Estimates for ideal, clean interfaces

surrogate r2SCAN+rVV10 run on MoTe2(001) (P21/m)/ZrO2(101) (P42/nmc) (remark: this method failed a lab check: work of separation) finished: separation work = 0.47 J/m2
surrogate r2SCAN+rVV10 run on TmIn3(100) (Pm-3m)/Mo2GaC(0001) (P63/mmc) finished: separation work = 3.54 J/m2
surrogate r2SCAN+rVV10 run on Zr5Si3(10-10) (P63/mcm)/Ir(100) (Fm-3m) finished: separation work = 6.15 J/m2
surrogate r2SCAN+rVV10 run on ZrSi(111) (Cmcm)/SrNb4O6(001) (P4/mmm) finished: separation work = 1.3 J/m2